# Surrogate-model predictions for known or invented materials (not simulated directly)

compound & symmetry & theory & ρ·λ [×10⁻¹⁶ Ω m²] \\
\hline
Sc₃Co₂Mg₃ & No. 63 & ML-r2SCAN & 25 \\
Tm₂Ni₃Si₅ & No. 72 & ML-r2SCAN & 25 \\
Hf₃GaSe₃ & No. 11 & ML-r2SCAN & 32 \\
Co₄SiSb₂ & No. 194 & ML-r2SCAN & 19 \\
V₄Ni₂PSi & No. 115 & ML-r2SCAN & 19 \\
Nb5Si4P6Pd5 & P4/mmm & ML-r2SCAN & 26 \\
Zr₄Ir₇Ga₆ & No. 229 & ML-r2SCAN & 25 \\
MgRh₂Au & No. 99 & ML-r2SCAN & 11 \\